1. film of Pt(111) on N-terminated ε-Fe2N-type Ta2N(0001): ML-r2SCAN+rVV10 (remark: this method failed a lab check) work of interfacial separation per unit area 2.25 J/m2
2. alumina in R-3c, Sc_Al defect: ML-DD-RSH-CAM (remark: further charges may be stable) (+/0) thermodynamic transition level above the valence band edge 1.49 eV